Estimates for ideal, clean interfaces

Ti2C(100) [Fd-3m]/RuSe2(100) [Pa-3] was studied in ML-r2SCAN+rVV10 (remark: this method failed a lab check: work of separation), where its W_sep equals 2.5 J/m^2.
Within ML-r2SCAN+rVV10, YSi2(10-11) [P6/mmm]/Ag2BaGeS4(100) [I-42m] (remark: this method failed a lab check: work of separation) is found to have a W_sep of 0.8 J/m^2.
BN(0001) [P63/mmc]/LaOF(001) [P4/nmm] was studied in ML-r2SCAN+rVV10, where its W_sep equals 0.3 J/m^2.
YH2(110) [Fm-3m]/GaN(110) [F-43m] was studied in ML-r2SCAN+rVV10 (remark: this method failed a lab check: work of separation), where its W_sep equals 1.8 J/m^2.
Zr(0001)/Ta2O5(111) was studied in ML-r2SCAN+rVV10 (remark: this method failed a lab check: a work of adhesion's change between two substrates), where its W_sep equals 2.6 J/m^2.
YNi2(111) [Fd-3m]/BaPd(010) [Cmcm] was studied in ML-r2SCAN+rVV10, where its W_sep equals 1.7 J/m^2.
Within ML-r2SCAN+rVV10, P-3m1 TiTe2(0001) on Cmce P(010) (remark: this method failed a lab check: work of separation) is found to have a W_sep of 0.3 J/m^2.
Within ML-r2SCAN+rVV10, ThRh3(100) [Pm-3m]/ZnIn2Se4(100) [I-4] (remark: this method failed a lab check: work of separation) is found to have a W_sep of 2.6 J/m^2.
Pm-3m TmTl(110) on Pbcn Mo2C(010) was studied in ML-r2SCAN+rVV10, where its W_sep equals 3.4 J/m^2.
P4/nmm BiOCl(001) on Fd-3m Ge(110) was studied in ML-r2SCAN+rVV10, where its W_sep equals 0.3 J/m^2.
Within ML-r2SCAN+rVV10, Pm-3m ErMg(110) on Pca21 HfO2(110) (remark: this method failed a lab check: work of separation) is found to have a W_sep of 2.7 J/m^2.
AuZn(110) [Pm-3m]/NbIr(101) [P4/mmm] was studied in ML-r2SCAN+rVV10, where its W_sep equals 3.2 J/m^2.
Within ML-r2SCAN+rVV10, Y2BiO2(101) [I4/mmm]/MoGe2(001) [Pnma] is found to have a W_sep of 1.6 J/m^2.
Within ML-r2SCAN+rVV10, GeTe(110) [Fm-3m]/AlAs(110) [F-43m] is found to have a W_sep of 0.9 J/m^2.
Within ML-r2SCAN+rVV10, ZrRu(100) [Pm-3m]/CuI(100) [F-43m] (remark: this method failed a lab check: work of separation) is found to have a W_sep of 1.9 J/m^2.
SnS(100) [Pnma]/KMgF3(100) [Pm-3m] was studied in ML-r2SCAN+rVV10, where its W_sep equals 0.3 J/m^2.
Within ML-r2SCAN+rVV10, Hf3Al3C5(0001) [P63/mmc]/NiAl(111) [Pm-3m] is found to have a W_sep of 3.3 J/m^2.
Within ML-r2SCAN+rVV10, CuInS2(101) [I-42d]/K2PtS2(001) [Immm] is found to have a W_sep of 0.3 J/m^2.
Within ML-r2SCAN+rVV10, Fd-3m LaRh2(111) on Pm-3m MgPd(100) is found to have a W_sep of 2.7 J/m^2.
Within ML-r2SCAN+rVV10, GaAs(100) [F-43m]/Sr2TiO4(001) [I4/mmm] is found to have a W_sep of 1.2 J/m^2.
Within ML-r2SCAN+rVV10, Pnma Ir3Si4(100) on I41md NbAs(101) is found to have a W_sep of 2.6 J/m^2.
P42/mnm MnF2(100) on P-3m1 CaCd2Sb2(0001) was studied in ML-r2SCAN+rVV10, where its W_sep equals 0.5 J/m^2.
Within ML-r2SCAN+rVV10, Ce(001)/VB(111) (remark: this method has passed no lab check, and failed one on pairs that react) is found to have a W_sep of 3.3 J/m^2.
Ni3Se2(01-12) [R32]/Mo5Si3(110) [I4/mcm] was studied in ML-r2SCAN+rVV10, where its W_sep equals 2.7 J/m^2.
VNi3(001) [I4/mmm]/Bi2Ir2O7(100) [Fd-3m] was studied in ML-r2SCAN+rVV10, where its W_sep equals 3.6 J/m^2.
Within ML-r2SCAN+rVV10, YH2(111) [Fm-3m]/YCu5(0001) [P6/mmm] is found to have a W_sep of 1.9 J/m^2.
Pt(111) [Fm-3m]/CsPbF3(100) [Pm-3m] was studied in ML-r2SCAN+rVV10 (remark: this method failed a lab check: work of separation), where its W_sep equals 0.7 J/m^2.
RhSi(111) [P213]/RuSb2(010) [Pnnm] was studied in ML-r2SCAN+rVV10 (remark: this method failed a lab check: work of separation), where its W_sep equals 2.9 J/m^2.
Within ML-r2SCAN+rVV10, HfB2(0001) [P6/mmm]/BeO(0001)A [P63mc] (remark: this method failed a lab check: work of separation) is found to have a W_sep of 3.4 J/m^2.
Ta(100) [Im-3m]/Hf(0001) [P63/mmc] was studied in ML-r2SCAN+rVV10, where its W_sep equals 4.1 J/m^2.
Within ML-r2SCAN+rVV10, Ca(111)/LaScO3(100) (remark: this method failed a lab check: a work of adhesion's change between two substrates) is found to have a W_sep of 1.3 J/m^2.
Within ML-r2SCAN+rVV10, I41/amd Sn(101) on R-3c TeO3(10-11) (remark: this method failed a lab check: work of separation) is found to have a W_sep of 2.9 J/m^2.